Machine-learning estimates for known or invented materials (not calculations).

ML-r2SCAN+rVV10 run on lead(IV) sulfide (No. 164) finished: phonon cutoff frequency = 338 1/cm
ML-r2SCAN+rVV10 shifted to the HSE06 gap run on Sr₂AlGeP (No. 11) finished: ideal solar cell efficiency for a 0.5 μm thick absorber with direct absorption only = 13.9 %
ML-DFT (r2SCAN) run on Nb₃In (No. 63) finished: minimum plasma energy ħω_p = 2.67 eV
ML-r2SCAN+rVV10 run on Cmce P(010) on Fm-3m SrF2(111) finished: interface dipole barrier = 0.11 eV
ML-r2SCAN+rVV10 with HSE06 band edges run on yttrium phosphate (100) covered by lanthanum disilicate (011), coincidence cell 2 finished: CBM of the film relative to the substrate = 0.07 eV
ML-r2SCAN+rVV10 run on glassy Zn₂₁.₉Zr₁₄.₃Ga₂.₉Mg₂.₉O₅₇.₉ (remark: a learned potential made the glass) finished: average bond length = 2.041 Å
ML-DFT (r2SCAN) run on Sr2Pt2Al (C2/c) finished: DOS at the Fermi level = 0.255 per eV per atom
ML-r2SCAN+rVV10 shifted to the HSE06 gap run on KMnAs (P4/nmm) finished: static index of refraction (electronic only) = 2.71
ML-hybrid DFT (HSE06) run on InGa3Br8 (P21/c) finished: refractive index (RI) = 1.94
ML-r2SCAN+rVV10 run on Mn₂BaSiTe₄ (No. 121), absolute temperature 300 K finished: 100 × τ_4ph⁻¹/τ_total⁻¹ for heat-carrying modes = 14.3
ML-r2SCAN with HSE06 band edges run on Zr₃Si₂/4H-SiC(0001) metal-semiconductor junction (remark: this method failed a lab check) finished: Schottky barrier to the valence band = 2.15 eV
ML-r2SCAN+U and HSE06 run on CdMnB2O5 (P-1) finished: refractive index (RI) = 1.77
ML-DFT (r2SCAN) run on WRe4VTe4 (P-6m2) finished: DOS at the Fermi level = 0.368 per eV per atom
ML-r2SCAN+rVV10 run on Ti₂SrNiGe₂ (No. 11) finished: energetic preference for ferromagnetism over the lowest-lying alternative ordering = -3 meV per magnetic atom
ML-r2SCAN+rVV10 run on I4/mmm TiAl3(112) on Fd-3m Si(110), fit 2 finished: minimum atom–atom distance between film and substrate = 2.45 Å
ML-DFT (r2SCAN) run on Ba₂YSbO₆ (No. 225) finished: DFT+SOC formation energy = -2.95 eV atom⁻¹